Rough figures, taken from calculations and perturbed at random

We ran approximate r2SCAN on Ge migration by the vacancy mechanism in Pt (Fm-3m) (fcc, on Pt's site, paired with a vacancy of Pt) and found that its kinetic barrier to long-range diffusion (in all three dimensions) is 0.96 eV.
When In_int [+1] in GaP (F-43m) (zinc-blende) is calculated with approximate HSE06, the migration enthalpy (in all three dimensions) is 1.26 eV.
We ran approximate r2SCAN on Sb_int with charge +3 in SiC (3C) (remark: r2SCAN's barrier changed by -0.59 eV from the smaller supercell to the larger, so it may not be converged in the cell's size; In r2SCAN a form with the displaced host atom further from the guest, or the host further rearranged, lies up to 0.5 eV below the lowest compact form) and found that its diffusion barrier (in all three dimensions) is 3.99 eV.
When interstitial vanadium diffusion in polar orthorhombic HfO2 (+2 charge state, unpaired electrons: 3) is calculated with approximate DFT-r2SCAN (remark: r2SCAN's barrier changed by +0.32 eV from the smaller supercell to the larger, so it may not be converged in the cell's size), the energy barrier for migration along [0 0 1] is 3.28 eV.